formula  method  remark  work of separation [J/m²]
monoclinic niobium ditelluride (20-1)/hexagonal Ti2AlC(0001)  ML-r2SCAN+rVV10  this method failed a lab check  2.5
tetragonal tungsten disilicide (001)/ErY(100) (Pm-3m)  ML-r2SCAN+rVV10  this method failed a lab check  3.9